Within ML-r2SCAN with HSE06 band edges, Ga on Ge's site in GeO2 (P3221) (remark: further charges may be stable) is found to have a trap depth E_c − E_t (0/+1) of 4.69 eV.